These calculated values have been blurred a little, so none is exact

approximate HSE06 run on m-HfO2, tin at a hafnium site beside sulfur at an oxygen site (remark: a level of S_O–Sn_Hf may be missing) finished: binding energy (positive if they attract) (S_O(0) + Sn_Hf(0) → S_O–Sn_Hf(0)) = 0.53 eV
approximate HSE06 run on 4H-SiC, first-neighbour pair formed by substitutional F on the C site and one C atom in place of a host Si atom finished: binding energy for E_F pinned at mid-gap = 1.47 eV
approximate HSE06 run on α-quartz SiO2, Sn on the Si site next to a V_Si vacancy (remark: Sn_Si–v_Si(0) may not be converged; Sn_Si–v_Si can rearrange into a lower defect) finished: binding energy (attraction positive) for Sn_Si(0) + v_Si(0) → Sn_Si–v_Si(0) = 1.16 eV